Estimated by a model fitted to DFT

{"formula": "hexagonal ZrB2(10-11)/cubic NdHg(111) stack", "xc": "ML-predicted r²SCAN+rVV10", "ideal work of separation [J/m^2]": 2.49}
{"formula": "orthorhombic RuAl2(001)/orthorhombic SrCaSi(001) stack", "xc": "ML-predicted r²SCAN+rVV10", "ideal work of separation [J/m^2]": 1.87}